Task: estimate the ML-r²SCAN result for the (001) face of TiZn₁₂Si₃Ge₂N₁₆ (P4̄2c).
Answer: surface energy 2.0 J/m2

Q: What does ML-r²SCAN give for the (101̄) face of Cs₃ReO₅ (P1̄)?
A: The ionization energy is 3.6 eV.

Q: What does ML-r²SCAN give for the calcium–germanium anti-site defect pair in CaRu₄Ge₆ (I4̄2m) (charge: 0)?
A: The energy to exchange two nearby atoms is 2.8 eV.

Task: estimate the ML-r²SCAN result for SrIn₂GeO₆ (P1̄).
Answer: mean electron effective mass 0.3 m_e

Q: What does ML-HSE06 on a learned potential's paths give for O vacancy migration in yttrium borate (Pnma) (ion charge: -2, path: the easiest)?
A: The migration barrier is 0.5 eV.

Q: What does an ML model of the study of a defect (r²SCAN, against HSE06's band edges, with one trapped carrier's self-interaction removed) give for Si on Al's site in Ga3AlN4 (Cm) (remark: further charges may be stable)?
A: The defect's formation energy in mid-gap, under the growth that favours it is -0.4 eV.

Q: What does an ML model of the study of a defect (r²SCAN, against HSE06's band edges, with one trapped carrier's self-interaction removed) give for the Mg_{Ga} defect in ordered Ga₀.₅Al₁.₅O₃ (P1̄) (remark: further charges may be stable)?
A: The defect's formation energy in mid-gap, under the growth that favours it is 0.8 eV.

Task: estimate the ML-r²SCAN with HSE06 band edges result for Er on 6H-SiC(000-1) (remark: this method failed a lab check; 4f levels left out).
Answer: electron barrier 2.0 eV

Q: What does ML-r²SCAN give for Sr₃Se₂Te (I4/mmm)?
A: The electronic permittivity by r2SCAN is 4.9.

Q: What does ML-HSE06 + SOC give for AlAs₁₋ₓSbₓ (x = 0.5625)/Ge₁₋ₓSnₓ (x = 0.125) (substrate: InAs₀.₅P₀.₅(001)) (remark: this method failed a lab check)?
A: The hole barrier from the first layer into the second is -0.8 eV.

Task: estimate the ML-r²SCAN+rVV10 result for a film of In(101) on diamond-type C(110) (remark: this method failed a lab check).
Answer: work of separation 2.5 J/m²

Q: What does ML-r²SCAN give for Y₅Cu₂ (C2/c)?
A: The formation energy is -0.1 eV/atom.